Machine-learning estimates, not calculations

| Formula | Method | Remark | Result |
|---|---|---|---|
| HoTl(100)/ZnIn2Se4(001) | ML-r²SCAN+rVV10 | this method failed a lab check: work of separation | separation work 2.6 J m⁻² |
| Ni3Se2(01-12)/Zn2SnO4(001) [spinel (100)] | ML-r²SCAN+rVV10 | this method failed a lab check: work of separation | separation work 0.7 J m⁻² |
| F-43m BeTe(100) on I-4 ZnGa2Se4(100) | ML-r²SCAN+rVV10 | - | separation work 0.6 J m⁻² |
| Fe(100)/RbGeI3(100) | ML-r²SCAN+rVV10 | this method failed a lab check: work of separation | separation work 1.3 J m⁻² |
| ZnAl2O4(110)/SrF2(110) | ML-r²SCAN+rVV10 | - | separation work 1.1 J m⁻² |
| TiO2(101) (P42/mnm)/KSmS2(0001) | ML-r²SCAN+rVV10 | - | separation work 0.3 J m⁻² |
| Co2AlSi2(11-20)/LiC(101) | ML-r²SCAN+rVV10 | this method failed a lab check: work of separation | separation work 0.7 J m⁻² |
| TiN(100)/ThOS(001) | ML-r²SCAN+rVV10 | this method failed a lab check: work of separation | separation work 0.8 J m⁻² |
| R-3m Sr2NI(10-11) on P42/mmc PtS(110) | ML-r²SCAN+rVV10 | - | separation work 1.2 J m⁻² |
| SiO2(110) (I-42d)/ScNbO4(010) | ML-r²SCAN+rVV10 | - | separation work 2.6 J m⁻² |
| tetragonal MoO2(100)/SrSb2O6(10-11) | ML-r²SCAN+rVV10 | this method failed a lab check: work of separation | separation work 1.2 J m⁻² |
| Fm-3m NaH(100) on F-43m Li2AgSb(100) | ML-r²SCAN+rVV10 | - | separation work 0.7 J m⁻² |
| Sc2C(0001)/tetragonal BaTiO3(100) | ML-r²SCAN+rVV10 | this method failed a lab check: work of separation | separation work 2.9 J m⁻² |
| Hf5Ge3(10-10)/Ca(110) | ML-r²SCAN+rVV10 | - | separation work 1.8 J m⁻² |
| spinel-structured ZnGa2O4(001)/Rh(111) interface | ML-r²SCAN+rVV10 | this method failed a lab check: a work of adhesion's change between two substrates | ideal work of separation (W_sep) 1.4 J m⁻² |
| WC-terminated ζ-Fe2N-structured W2C(110)/Ce(001) interface | ML-r²SCAN+rVV10 | this method has passed no lab check, and failed one on pairs that react | ideal work of separation (W_sep) 4.1 J m⁻² |
| hexagonal Co(0001)/cubic GaN(111)A | ML-r²SCAN+rVV10 | this method failed a lab check: work of separation | separation work 3.8 J m⁻² |
| TaN(10-10) (P-6m2)/Sr3BiN(110) | ML-r²SCAN+rVV10 | this method failed a lab check: work of separation | separation work 1.1 J m⁻² |
| P63/mmc Co(10-10) on Pnma Rb2ZnCl4(011) | ML-r²SCAN+rVV10 | this method failed a lab check: work of separation | separation work 0.6 J m⁻² |
| LaMg(100)/LiH(100) | ML-r²SCAN+rVV10 | this method failed a lab check: work of separation | separation work 0.4 J m⁻² |
| GaP(111)A/SrCuAs(0001) | ML-r²SCAN+rVV10 | - | separation work 0.9 J m⁻² |
| orthorhombic SrZrO3(001)/Ba2MgWO6(110) | ML-r²SCAN+rVV10 | - | separation work 1.3 J m⁻² |
| TeO3(01-12)/ferroelectric orthorhombic ZrO2(110) | ML-r²SCAN+rVV10 | - | separation work 1.8 J m⁻² |
| Hf2Si(211)/TiRu(110) | ML-r²SCAN+rVV10 | - | separation work 4.4 J m⁻² |